Estimated by a model fitted to DFT

With surrogate r²SCAN+rVV10, we obtain for hexagonal Cd(0001) on top of cubic SnF3(111) (remark: this method failed a lab check: work of separation) a work of separation of 0.39 J/m^2.
Calculations on Pm-3n V3Sb(111) on Fm-3m Ir2P(111) with surrogate r²SCAN+rVV10 yield a work of separation of 4.81 J/m^2.
With surrogate r²SCAN+rVV10, we obtain for R-3m RbErO2(0001) on P63mc AlN(10-10) a work of separation of 0.42 J/m^2.
With surrogate r²SCAN+rVV10, we obtain for Pa-3 PdSb2(111) on P6322 BaAl2O4(0001) (remark: this method failed a lab check: work of separation) a work of separation of 0.88 J/m^2.
Calculations on cubic ZrN(100) on top of orthorhombic MoP2(010) with surrogate r²SCAN+rVV10 yield a work of separation of 1.84 J/m^2.
With surrogate r²SCAN+rVV10, we obtain for trigonal SiO2(10-10) on top of rhombohedral NaLuS2(10-14) a work of separation of 1.4 J/m^2.
Calculations on cubic Co2MnSn(110) on top of cubic Fe(100) with surrogate r²SCAN+rVV10 yield a work of separation of 4.11 J/m^2.
Calculations on Pm-3m ThRh3(100) on Pnma SrSnO3(010) with surrogate r²SCAN+rVV10 (remark: this method failed a lab check: work of separation) yield a work of separation of 3.54 J/m^2.